## Pd3Sn(100) deposited on TiAl3(101)
ML-r²SCAN+rVV10 results
remark: this method failed a lab check
work of separation: 4.70 J/m²

## P63/mmc Ti2AlC(0001) on R-3m Sr3Nb2O8(01-15)
ML-r²SCAN+rVV10 results
remark: this method failed a lab check
work of separation: 2.38 J/m²

## AcH2(110) deposited on YInO3(10-10)
ML-r²SCAN+rVV10 results
remark: this method failed a lab check
work of separation: 2.16 J/m²

## WC(11-20) deposited on InSe(0001) (P63/mmc)
ML-r²SCAN+rVV10 results
remark: this method failed a lab check
work of separation: 1.06 J/m²